Sn/Si0.6875Ge0.1875Sn0.125 on Si(001) / ML-HSE06 with spin–orbit coupling (remark: this method failed a lab check) / valence band offset E_v(Sn) − E_v(Si0.6875Ge0.1875Sn0.125): 0.50 eV
ZnxCd1−xSe (x = 0.625)/In0.125Al0.875As0.125Sb0.875 heterojunction on a (110) Ge substrate / ML-HSE06 with spin–orbit coupling (remark: this method failed a lab check) / valence band offset E_v(Zn0.625Cd0.375Se) − E_v(In0.125Al0.875As0.125Sb0.875): -1.58 eV
AlxGa1−xAs (x = 0.0625)/AlAs1−xPx (x = 0.4375) heterojunction on a (001) GaAs0.3125Sb0.6875 substrate / ML-HSE06 with spin–orbit coupling (remark: this method failed a lab check) / valence band offset E_v(Al0.0625Ga0.9375As) − E_v(AlAs0.5625P0.4375): 0.60 eV
ZnxCd1−xSe (x = 0.1875)/InAs heterojunction on a (001) InAs0.625P0.375 substrate / ML-HSE06 with spin–orbit coupling (remark: this method failed a lab check) / valence band offset E_v(Zn0.1875Cd0.8125Se) − E_v(InAs): -0.82 eV
AlxGa1−xP (x = 0.5)/AlP heterojunction on a (001) Al0.8125Ga0.1875P substrate / ML-HSE06 with spin–orbit coupling (remark: this method failed a lab check) / valence band offset E_v(Al0.5Ga0.5P) − E_v(AlP): 0.31 eV
Ge/Si1−xGex (x = 0.125) heterojunction on a (001) GaAs substrate / ML-HSE06 with spin–orbit coupling (remark: this method failed a lab check) / valence band offset E_v(Ge) − E_v(Si0.875Ge0.125): 0.54 eV
AlxGa1−xAs (x = 0.875)/CdSe heterojunction on a (001) GaAs substrate / ML-HSE06 with spin–orbit coupling (remark: this method failed a lab check) / valence band offset E_v(Al0.875Ga0.125As) − E_v(CdSe): 0.24 eV
CdTe/CdxMg1−xTe (x = 0.5) heterojunction on a (001) MgSe substrate / ML-HSE06 with spin–orbit coupling (remark: this method failed a lab check) / valence band offset E_v(CdTe) − E_v(Cd0.5Mg0.5Te): 0.38 eV
AlAs/In0.3125Ga0.6875As0.75P0.25 on GaAs(001) / ML-HSE06 with spin–orbit coupling (remark: this method failed a lab check) / valence band offset E_v(AlAs) − E_v(In0.3125Ga0.6875As0.75P0.25): -0.57 eV
GaAs/AlxGa1−xP (x = 0.375) heterojunction on a (001) GaAs0.25P0.75 substrate / ML-HSE06 with spin–orbit coupling (remark: this method failed a lab check) / valence band offset E_v(GaAs) − E_v(Al0.375Ga0.625P): 0.88 eV
In0.75Ga0.25As/Al0.125Ga0.875As0.875Sb0.125 on InAs(001) / ML-HSE06 with spin–orbit coupling (remark: this method failed a lab check) / valence band offset E_v(In0.75Ga0.25As) − E_v(Al0.125Ga0.875As0.875Sb0.125): -0.26 eV
In0.5Al0.5P/ZnSe on GaAs(001) / ML-HSE06 with spin–orbit coupling (remark: this method failed a lab check) / valence band offset E_v(In0.5Al0.5P) − E_v(ZnSe): 0.17 eV
Zn0.1875Cd0.8125Se/In0.125Al0.875As0.3125Sb0.6875 on Al0.0625Ga0.9375Sb(001) / ML-HSE06 with spin–orbit coupling (remark: this method failed a lab check) / valence band offset E_v(Zn0.1875Cd0.8125Se) − E_v(In0.125Al0.875As0.3125Sb0.6875): -1.01 eV
ZnxCd1−xSe (x = 0.25)/InxAl1−xAs (x = 0.3125) heterojunction on a (001) Zn0.25Cd0.75Se substrate / ML-HSE06 with spin–orbit coupling (remark: this method failed a lab check) / valence band offset E_v(Zn0.25Cd0.75Se) − E_v(In0.3125Al0.6875As): -0.64 eV
AlxGa1−xSb (x = 0.75)/In0.125Ga0.875As0.6875P0.3125 heterojunction on a (001) GaAs substrate / ML-HSE06 with spin–orbit coupling (remark: this method failed a lab check) / valence band offset E_v(Al0.75Ga0.25Sb) − E_v(In0.125Ga0.875As0.6875P0.3125): 0.93 eV
AlAs0.4375P0.5625/In0.1875Ga0.8125As0.875Sb0.125 on GaAs(001) / ML-HSE06 with spin–orbit coupling (remark: this method failed a lab check) / valence band offset E_v(AlAs0.4375P0.5625) − E_v(In0.1875Ga0.8125As0.875Sb0.125): -1.06 eV
InP/Ge on Ge(001) / ML-HSE06 with spin–orbit coupling (remark: this method failed a lab check) / valence band offset E_v(InP) − E_v(Ge): -0.79 eV
In0.25Ga0.75As0.3125Sb0.6875/CdxMg1−xSe (x = 0.625) heterojunction on a (001) GaSb substrate / ML-HSE06 with spin–orbit coupling (remark: this method failed a lab check) / valence band offset E_v(In0.25Ga0.75As0.3125Sb0.6875) − E_v(Cd0.625Mg0.375Se): 1.61 eV
Zn0.75Mg0.25S0.625Se0.375/ZnSe heterojunction on a (110) Ge substrate / ML-HSE06 with spin–orbit coupling (remark: this method failed a lab check) / valence band offset E_v(Zn0.75Mg0.25S0.625Se0.375) − E_v(ZnSe): -0.49 eV
GaAs1−xSbx (x = 0.9375)/Ge heterojunction on a (001) InAs substrate / ML-HSE06 with spin–orbit coupling (remark: this method failed a lab check) / valence band offset E_v(GaAs0.0625Sb0.9375) − E_v(Ge): -0.23 eV
HgxCd1−xS (x = 0.5)/GaSb heterojunction on a (001) GaSb substrate / ML-HSE06 with spin–orbit coupling (remark: this method failed a lab check) / valence band offset E_v(Hg0.5Cd0.5S) − E_v(GaSb): -1.27 eV
AlAs1−xSbx (x = 0.3125)/InxAl1−xAs (x = 0.75) heterojunction on a (001) GaAs substrate / ML-HSE06 with spin–orbit coupling (remark: this method failed a lab check) / valence band offset E_v(AlAs0.6875Sb0.3125) − E_v(In0.75Al0.25As): -0.06 eV
Al0.5625Ga0.4375As0.9375Sb0.0625/Al0.25Ga0.75As0.75Sb0.25 heterojunction on a (001) Al0.3125Ga0.6875As substrate / ML-HSE06 with spin–orbit coupling (remark: this method failed a lab check) / valence band offset E_v(Al0.5625Ga0.4375As0.9375Sb0.0625) − E_v(Al0.25Ga0.75As0.75Sb0.25): -0.45 eV
GaAs1−xPx (x = 0.1875)/AlP1−xSbx (x = 0.25) heterojunction on a (110) InP substrate / ML-HSE06 with spin–orbit coupling (remark: this method failed a lab check) / valence band offset E_v(GaAs0.8125P0.1875) − E_v(AlP0.75Sb0.25): 0.31 eV
AlxGa1−xN (x = 0.1875)/InxGa1−xN (x = 0.125) heterojunction on a (10−10) Al0.75Ga0.25N substrate / ML-HSE06 with spin–orbit coupling (remark: this method failed a lab check) / valence band offset E_v(Al0.1875Ga0.8125N) − E_v(In0.125Ga0.875N): -0.37 eV
In0.0625Al0.75Ga0.1875N/InxGa1−xN (x = 0.1875) heterojunction on a (0001) ZnO substrate / ML-HSE06 with spin–orbit coupling (remark: this method failed a lab check) / valence band offset E_v(In0.0625Al0.75Ga0.1875N) − E_v(In0.1875Ga0.8125N): -0.52 eV
In0.9375Al0.0625As0.875Sb0.125/AlxGa1−xSb (x = 0.25) heterojunction on a (001) InAs substrate / ML-HSE06 with spin–orbit coupling (remark: this method failed a lab check) / valence band offset E_v(In0.9375Al0.0625As0.875Sb0.125) − E_v(Al0.25Ga0.75Sb): -0.39 eV
GaAs0.125Sb0.875/In0.6875Ga0.3125As0.5625Sb0.4375 on GaSb(001) / ML-HSE06 with spin–orbit coupling (remark: this method failed a lab check) / valence band offset E_v(GaAs0.125Sb0.875) − E_v(In0.6875Ga0.3125As0.5625Sb0.4375): 0.20 eV
AlSb/In0.25Al0.375Ga0.375As0.0625Sb0.9375 heterojunction on a (001) InAs substrate / ML-HSE06 with spin–orbit coupling (remark: this method failed a lab check) / valence band offset E_v(AlSb) − E_v(In0.25Al0.375Ga0.375As0.0625Sb0.9375): -0.32 eV
Al0.375Ga0.625Sb/AlAs0.375Sb0.625 on GaAs0.375Sb0.625(001) / ML-HSE06 with spin–orbit coupling (remark: this method failed a lab check) / valence band offset E_v(Al0.375Ga0.625Sb) − E_v(AlAs0.375Sb0.625): 0.62 eV
InxAl1−xAs (x = 0.6875)/InP heterojunction on a (110) AlAs0.625Sb0.375 substrate / ML-HSE06 with spin–orbit coupling (remark: this method failed a lab check) / valence band offset E_v(In0.6875Al0.3125As) − E_v(InP): 0.36 eV
Si0.5625Ge0.4375/Si0.8125Ge0.1875 on Si(110) / ML-HSE06 with spin–orbit coupling (remark: this method failed a lab check) / valence band offset E_v(Si0.5625Ge0.4375) − E_v(Si0.8125Ge0.1875): 0.27 eV